Calculated results with some random noise added

crystal; symmetry; system; theory; binding energy (positive if they attract) (Ge_Ga(+1) + N_i(0) → Ge_Ga–N_i(+1)) [eV]
wurtzite gallium nitride; No. 186; (N_i + Ge_Ga) complex; approximate DFT-HSE06; 0.09